The following values are all machine-learning estimates of the named functional's results, rather than calculations or measurements. Some random noise has been added.

When interstitial Ta sitting between the La3In film and the Si(001) surface (remark: an idealized interface) is treated with ML-predicted r2SCAN, the minimum segregation energy (interface minus semiconductor interior, at the most favourable site) is about -2.19 eV.
ML-predicted r²SCAN+rVV10 predicts the interfacial work of separation for Ga(010) on rutile-structured TiO2(110) with 0.56 ML of S where the two meet (remark: this method failed a lab check: a work of adhesion's change between two substrates) to be about 0.7 J/m2.
Turning to substitutional Sn on the Si site at the plane of contact between Gd3Si5 and SiGe(001) (remark: an idealized interface), the ML-predicted r2SCAN bulk-to-interface segregation energy amounts to -0.28 eV.
In this work, the segregation energy per atom (most stable interface position minus a position inside the semiconductor) for Co at an interstitial site at the Si(111) face beneath a layer of Er5Si3 (Mn5Si3 type) (remark: an idealized interface) at the ML-predicted r2SCAN level is about -3.0 eV.
System: a pair made of a Cu dopant on a Ti site and a S dopant on an O site in rutile titania; functional: ML-predicted HSE06; complex binding energy (neutral defects, isolated defects minus complex): about 1.32 eV.
The predicted energy of segregation (dopant at the optimal interface site minus dopant in the semiconductor) for C at a site normally held by Ge located at the Ge(001)/Li boundary (remark: an idealized interface), using ML-predicted r2SCAN, is -1.73 eV.
Note that the ML-predicted r²SCAN+rVV10 film-substrate work of separation (including relaxation, with the impurity remaining on the surface where it is more stable) for quartz-structured SiO2(0001) coated with Co(0001), with a sheet density of 1.3e15 H atoms per cm² at the boundary (remark: this method failed a lab check: a work of adhesion's change between two substrates) is about 0.4 J/m2.
Question: For Mg substituting for Ge located at the Ge(001)/PdIn (CsCl type) boundary (remark: an idealized interface), what is the segregation energy (best interface site versus semiconductor bulk, negative values favour pile-up) in ML-predicted r2SCAN? Answer: -2.24 eV.
For a system consisting of P at a site normally held by Ge at the Ge(001) face beneath a layer of Pd (remark: an idealized interface), the ML-predicted r2SCAN best-site segregation energy (interface minus semiconductor interior) is -1.0 eV.
The short answer is that the ML-predicted r2SCAN relaxed separation energy per unit area for the Cr(110)/C-terminated WC(0001) junction incorporating 9.6 O atoms per square nanometre (remark: not checked against measurements) is about 2.9 J/m2.
The entry for Na on Si's site next to Zn on Si's site in zinc-blende SiGe (F-43m, an ordered alloy) records the ML-predicted HSE06 Eb for neutral defects (isolated defects minus complex) as 1.06 eV.
If you need the work of separation (relaxed separated slabs minus the joined interface, per unit area, with the impurity on its preferred side) for an overlayer of Mo(110) on Ti-terminated PbTiO3(100) with Cl at an areal density of 6.1 nm^-2 at the buried interface (remark: not checked against measurements), ML-predicted r2SCAN gives 0.1 J/m2.
Property: segregation energy (negative when the best interface site is more stable than a site inside the semiconductor); system: substitutional Ge at the boundary between Si(001) and a film of Hf2La2O7 (remark: an idealized interface; a learned potential made the glass); ML-predicted r2SCAN value: about -0.06 eV.
Here the binding energy (positive if they attract) (between neutral defects) for Ge on B's site next to Na on B's site in cubic BAs (F-43m) is given by ML-predicted HSE06 as about 1.83 eV.
Applied to an interstitial N atom at the interface of CuGa2 on Ge(111) (remark: an idealized interface), ML-predicted r2SCAN gives the interfacial dopant segregation energy as about -2.30 eV.
The short answer is that the ML-predicted r²SCAN+rVV10 interfacial work of separation for an interface holding 7.6 F atoms per square nanometre between Al(111) and TaB(101) (remark: this method has passed no lab check, and failed one on pairs that react) is 2.3 J/m2.
Note that the ML-predicted r2SCAN work of adhesion (energy per area to part the interface into relaxed surfaces, leaving the impurity where the energy is lower) for ε-TaN-structured TaN(11-20) coated with NiAl(110), with C impurities at 8.6e14 cm⁻² at the boundary (remark: not checked against measurements) is 1.11 J/m2.
ML-predicted HSE06 puts the pairing energy for neutral defects (positive = bound) for the Bi(Si)-Cd(Si) complex in elemental silicon-I at 2.02 eV.
